Surrogate-model predictions

surrogate HSE06 gives the Zr_In-V_As pair in In0.5Ga0.5As, with In and Ga in alternate (001) planes (the real alloy is mostly random) a binding energy for Zr_In(+1) + v_As(+1) + e⁻ → Zr_In–v_As(+1) of -0.15 eV.
ML-estimated HSE06 predicts that the Te_Ge-V_Ge pair in diamond-cubic Ge has a binding energy of the +1 complex of 1.75 eV.
ML-predicted HSE06 gives one B atom in place of a host Hf atom in the first coordination shell of the Li-on-Zr substitution in HfZrO4 (Pc) (an ordered alloy) a Fermi-level-dependent binding energy at the host's own trapped hole's level of 1.24 eV.
surrogate HSE06 predicts that one Na atom in an interstitial position adjacent to Fe at a site normally held by Hf in polar orthorhombic HfO2 (Pca21) has a reaction energy gain for Fe_Hf(-1) + Na_i(+1) → Fe_Hf–Na_i(0) of 0.57 eV.
ML-estimated HSE06 predicts that a complex of sulfur in place of one oxygen atom and substitutional silicon on the zinc sublattice in InGaZnO4 (P2/m) (an ordered alloy) has an equilibrium binding energy at mid-gap of -0.26 eV.
ML-predicted HSE06 predicts that substitutional P on the Si site as a nearest neighbour of a single Be atom replacing Si in silicon has an energy gain upon Be_Si(-2) + P_Si(+1) → Be_Si–P_Si(-1) of 1.13 eV.
estimated HSE06 gives interstitial F beside Sr on the Si site in α-quartz SiO2 a pair binding energy (Sr_Si(-1) + F_i(-1) → Sr_Si–F_i(-2)) of 0.6 eV.
ML-HSE06 predicts that Cl on Se's site next to Na on W's site in bulk 2H-WSe2 has a stabilization energy of the pair in Cl_Se(+1) + Na_W(-1) → Cl_Se–Na_W(0) of 1.72 eV.
ML-HSE06 gives a nearest-neighbor pair of a Fe atom at an interstitial site and substitutional Cl on the C sublattice in 4H-SiC a binding energy (Fermi level at the conduction band's bottom) of 1.06 eV.
ML-predicted HSE06 gives the Nb_Ce-Sc_Ce pair in fluorite CeO2 a binding energy (positive if they attract) (Nb_Ce(+1) + Sc_Ce(+1) → Nb_Ce–Sc_Ce(+2)) of 0.44 eV.
ML-HSE06 predicts that the Li-on-Ga substitution and substitutional B on the Ga site on neighbouring sites in zinc-blende GaSb has a pair binding energy at total charge -2 of 0.03 eV.
ML-predicted HSE06 predicts that S at a site normally held by O with S substituting for O as its nearest neighbour in bixbyite In2O3 has a binding energy (positive if they attract) (S_O(0) + S_O(0) → S_O–S_O(0)) of 0.21 eV.
ML-predicted HSE06 predicts that the As_N-Mo_B pair in h-BN (P63/mmc) has a complex binding energy for total charge 0 of 1.36 eV.
ML-estimated HSE06 predicts that the Be-on-Si substitution as a nearest neighbour of B substituting for Si in β-Si3N4 has a binding energy (positive if they attract) (Fermi level at the valence band's top) of 1.1 eV.
ML-HSE06 gives a complex of B replacing a Ge atom and a Li atom at an interstitial site in SiGe, ordered as zinc blende (the real alloy is random) a binding energy (positive if they attract) (B_Ge(-1) + Li_i(+1) → B_Ge–Li_i(0)) of 0.3 eV.
ML-HSE06 gives the B_Ga-Hf_Ga complex in wurtzite GaN a Fermi-level-dependent binding energy at the valence band's top of 0.11 eV.